Neural-network predictions for possibly hypothetical materials (not first-principles results):

When ordered Mg0.5Cd0.5Te (space group P-421m) is calculated with ML-r2SCAN, the electronic part of the relative permittivity at the r²SCAN level is 6.15.
We ran ML-r2SCAN+U+rVV10 on Ag3 Cl3 S4 Te1 (space group P1) and found that its E_form is -0.33 eV/atom.